Surrogate-model predictions

Formula  Symmetry  Case  Theory  Migration barrier [eV]
3C-silicon carbide  No. 216  interstitial Ti (Ti_{i}) diffusion, +3 charge state  surrogate HSE06  2.76
La2O3  P-3m1  Cd migration by the interstitial mechanism, hexagonal, charge +2  surrogate HSE06  0.6
zircon-type hafnium silicate  No. 141  interstitial Mn (Mn_{i}) diffusion, +3 charge state  ML-r²SCAN  0.63
θ-alumina  No. 12  interstitial Re (Re_{i}) diffusion, +1 charge state  ML-predicted r²SCAN  0.98
AlAs  F-43m  Ga migration by the interstitial mechanism, zinc-blende, charge +1  ML-estimated HSE06  1.26
GeO2  P42/mnm  Co migration by the interstitial mechanism, rutile, charge +2  ML-estimated HSE06  0.5
zircon-type ZrSiO4  No. 141  interstitial Ni (Ni_{i}) diffusion, +1 charge state  surrogate HSE06  0.36
diamond-cubic carbon  No. 227  interstitial O (O_{i}) diffusion, neutral  surrogate r²SCAN  4.05
SnO2  P42/mnm  Mn migration by the interstitial mechanism, rutile, charge 0  ML-predicted HSE06  0.31
diamond-cubic germanium  No. 227  V_{Ge}-mediated Ru_{Ge} diffusion, -1 charge state  ML-predicted r²SCAN  1.06
Si2N2O  Cmc21  P migration by the interstitial mechanism, orthorhombic, charge +5  ML-predicted r²SCAN  2.17
rhombohedral lanthanum aluminate  No. 167  interstitial Ga (Ga_{i}) diffusion, +1 charge state  ML-HSE06  1.25
polar orthorhombic hafnium oxide  No. 29  V_{Hf}-mediated Mn_{Hf} diffusion, -3 charge state  ML-estimated r²SCAN  2.71
ZrO2  P42/nmc  Sb migration by the interstitial mechanism, tetragonal, charge -1  ML-estimated HSE06  0.9
wurtzite aluminum nitride  No. 186  V_{N}-mediated Cl_{N} diffusion, +3 charge state  surrogate r²SCAN  4.5
wurtzite zinc oxide  No. 186  interstitial Ru (Ru_{i}) diffusion, +2 charge state  ML-predicted HSE06  1.64
bulk 2H-tungsten diselenide  No. 194  interstitial Sn (Sn_{i}) diffusion, neutral  estimated HSE06  1.34
GaSb  F-43m  Bi migration by the interstitial mechanism, zinc-blende, charge +3  surrogate r²SCAN  1.46
rock salt magnesium oxide  No. 225  V_{O}-mediated Te_{O} diffusion, +2 charge state  ML-estimated r²SCAN  3.37
cuprite cuprous oxide  No. 224  interstitial Co (Co_{i}) diffusion, +1 charge state  ML-predicted HSE06  0.64
tetragonal tin monoxide  No. 129  interstitial Pd (Pd_{i}) diffusion, +1 charge state  surrogate r²SCAN  0.62
rutile titanium dioxide  No. 136  V_{O}-mediated Br_{O} diffusion, +3 charge state  ML-predicted r²SCAN  1.6
fluorite-type calcium fluoride  No. 225  interstitial S (S_{i}) diffusion, -2 charge state  ML-predicted HSE06  1.06
zinc blende ZnTe  No. 216  interstitial S (S_{i}) diffusion, +1 charge state  ML-r²SCAN  0.61